Machine-learning estimates, not calculations

LuRh2(110)/TiRu(110) junction
functional: estimated r2SCAN+rVV10
work of separation per unit area: 4.71 J/m^2

FeAs2(101)/BaZrO3(100) junction
functional: estimated r2SCAN+rVV10
work of separation per unit area: 1.22 J/m^2

P-31m Ta2N(0001) on P-3m1 CaMg2Bi2(0001)
functional: estimated r2SCAN+rVV10
remark: this method failed a lab check: work of separation
work of separation per unit area: 2 J/m^2

Sc2Si2O7(110) (thortveitite structure)–Sr(111) interface
functional: estimated r2SCAN+rVV10
remark: this method failed a lab check: a work of adhesion's change between two substrates
interface separation energy: 0.78 J/m^2

P63/mmc ZrNi3(10-10) on Pm-3m PdCu3(100)
functional: estimated r2SCAN+rVV10
work of separation per unit area: 3.93 J/m^2

Tc(0001)/ZnV2O6(10-1) junction
functional: estimated r2SCAN+rVV10
remark: this method failed a lab check: work of separation
work of separation per unit area: 1.84 J/m^2

Nb(110)/cubic GaN(110) junction
functional: estimated r2SCAN+rVV10
remark: this method failed a lab check: work of separation
work of separation per unit area: 3.65 J/m^2

PdHg(101)/SnO2(100) junction
functional: estimated r2SCAN+rVV10
remark: this method failed a lab check: work of separation
work of separation per unit area: 0.78 J/m^2

DyH2(111)/YSi(010) junction
functional: estimated r2SCAN+rVV10
work of separation per unit area: 1.37 J/m^2

Hf2Si(101)/Zr(0001) junction
functional: estimated r2SCAN+rVV10
work of separation per unit area: 3.61 J/m^2

TiAl3(101)/Nb(110) junction
functional: estimated r2SCAN+rVV10
work of separation per unit area: 3.57 J/m^2

InSb(110)/Ag2O(110) junction
functional: estimated r2SCAN+rVV10
work of separation per unit area: 1.46 J/m^2